- CsNbO(WO4)2 (Pnma): ML-r2SCAN shifted to the HSE06 gap n at 589 nm 2.1
- KBiSnBr6 (P312): ML-r2SCAN shifted to the HSE06 gap+SOC n at 589 nm 2.3